Formula	Space group	Case	Functional	Remark	Result
UAl2In4N8 (uranium aluminum indium nitride)	Cc, monoclinic	-	ML-r2SCANh	without LO-TO splitting	highest zone-center phonon frequency 799 cm-1
GaRu	Pm-3m	-	ML-DFT-r2SCAN	-	shear modulus 98 GPa
CoK2Cl2F4	R-3m, rhombohedral	(01-12)-oriented surface, from the bulk band edges	ML-r2SCAN+U	-	ionization energy 7.22 eV
SiYOxNy glass (Si:Y = 85:15, O:N = 38:62)	-	-	ML-r2SCAN+rVV10	a learned potential made the glass	formation energy -1.86 eV/atom